Estimates for ideal, clean interfaces

crystal, method, remark, work of separation [J/m²]
inverse perovskite Ti3AlN(100)/tetragonal InPS4(100), ML-r²SCAN+rVV10, this method failed a lab check: work of separation, 2.3
Pbcn MgNb2O6(100) on Pnna SnWO4(010), ML-r²SCAN+rVV10, -, 1.6